A fitted model's guesses (not simulated directly)

ML-r2SCAN meta-GGA run on amorphous Co60Fe20B12Si8 (remark: a learned potential made the glass) finished: ⟨CN⟩ = 12.3
ML-r²SCAN+rVV10 run on Ba12Ti4Te10Pt2Rh3 [No. 139] finished: solar absorptance of an opaque sample = 69.0 %
ML-r²SCAN+U run on V4Ca6RbO17 [No. 12] finished: energy of the lowest non-ferromagnetic order relative to the ferromagnetic state = -2 meV per magnetic atom
ML-r2SCAN meta-GGA run on Al2TaSc2 [No. 65] finished: absorption cross section per unit volume of a small sphere in water from 700 to 1350 nm = 5.25 μm²/μm³
ML-r2SCAN meta-GGA run on WSc2SiC [No. 123] finished: absorption cross section per unit volume of a small sphere in water from 700 to 1350 nm = 5.35 μm²/μm³
ML-r2SCAN meta-GGA run on PuTl7O6 [No. 146] finished: magnetization M = 0.035 μB per atom
ML-r2SCAN meta-GGA run on Sr2Zr8In4Ga22Au [I4/mmm] finished: real part ε1 of the complex permittivity for 633 nm light = 3.0
ML-r2SCAN meta-GGA run on NbLa2Ba2As5 [No. 5], neutral V_Ba finished: net moment change per monovacancy (ΔM_vac) = 0.000 μ_B